Estimates from a network trained on simulations for materials that may not exist (not first-principles results):

1. rhombohedral oxyfluoride-structured YOF(0001) with a Pt(001) overlayer: ML-r2SCAN+rVV10 with HSE06 band edges n-SBH 4.26 eV
2. Hf-terminated orthorhombic perovskite-structured SrHfO3(010) with a Mo(110) overlayer: ML-r2SCAN+rVV10 with HSE06 band edges n-SBH 1.94 eV
3. rock salt-structured KBr(001) with a CuPd(110) overlayer: ML-r2SCAN+rVV10 with HSE06 band edges n-SBH 2.36 eV
4. scheelite-structured PbWO4(101) with a Bi(0001) overlayer: ML-r2SCAN+rVV10 with HSE06 band edges n-SBH 2.06 eV
5. Cd(0001) on CaO(110) (rock salt structure): ML-r2SCAN+rVV10 with HSE06 band edges n-SBH 1.97 eV
6. SiO2(001) (α-cristobalite type) with a Co(0001) overlayer: ML-r2SCAN+rVV10 with HSE06 band edges n-SBH 3.40 eV
7. zabuyelite-structured Li2CO3(001) with an Au(001) overlayer: ML-r2SCAN+rVV10 with HSE06 band edges n-SBH 4.46 eV
8. Cu(111) on LaOBr(001) (matlockite structure): ML-r2SCAN+rVV10 with HSE06 band edges n-SBH 1.54 eV
9. scheelite-structured PbWO4(101) with a CuZn(110) overlayer: ML-r2SCAN+rVV10 with HSE06 band edges n-SBH 1.96 eV
10. ZrO2(101) (tetragonal zirconia type) with a Pt3Sn(111) overlayer: ML-r2SCAN+rVV10 with HSE06 band edges n-SBH 2.18 eV
11. Ni(001) on YOF(0001) (rhombohedral oxyfluoride structure): ML-r2SCAN+rVV10 with HSE06 band edges n-SBH 2.98 eV
12. orthorhombic perovskite-structured LaGaO3(120) with a TiN(001) overlayer: ML-r2SCAN+rVV10 with HSE06 band edges n-SBH 1.42 eV
13. B-type pentoxide-structured Ta2O5(111) with a Pd(111) overlayer: ML-r2SCAN+rVV10 with HSE06 band edges n-SBH 1.67 eV
14. wurtzite-structured ZnO(11−20) with a Sc(0001) overlayer: ML-r2SCAN+rVV10 with HSE06 band edges n-SBH -0.24 eV
15. Co(0001) on PbF2(110) (fluorite structure): ML-r2SCAN+rVV10 with HSE06 band edges n-SBH 2.31 eV
16. rutile-structured MgF2(110) with a Tl(0001) overlayer: ML-r2SCAN+rVV10 with HSE06 band edges n-SBH 2.09 eV
17. Ti(0001) on Sr-ended SrHfO3(010) (orthorhombic perovskite structure): ML-r2SCAN+rVV10 with HSE06 band edges n-SBH 1.14 eV
18. Si3N4(0001) (α-silicon nitride type) with a Mo(110) overlayer: ML-r2SCAN+rVV10 with HSE06 band edges n-SBH 3.74 eV
19. calcite-structured MgCO3(10−14) with a Bi(0001) overlayer: ML-r2SCAN+rVV10 with HSE06 band edges n-SBH 2.72 eV
20. spinel-structured ZnGa2O4(001) with a CuZn(110) overlayer: ML-r2SCAN+rVV10 with HSE06 band edges n-SBH 1.11 eV
21. B-type pentoxide-structured Ta2O5(111) with a Rh(001) overlayer: ML-r2SCAN+rVV10 with HSE06 band edges n-SBH 1.47 eV
22. B-type pentoxide-structured Nb2O5(111) with an Au(001) overlayer: ML-r2SCAN+rVV10 with HSE06 band edges n-SBH 0.85 eV
23. CuAu(101) on ZrO2(101) (tetragonal zirconia structure): ML-r2SCAN+rVV10 with HSE06 band edges n-SBH 1.83 eV
24. Ir(111) on ZnGa2O4(001) (spinel structure): ML-r2SCAN+rVV10 with HSE06 band edges n-SBH 1.54 eV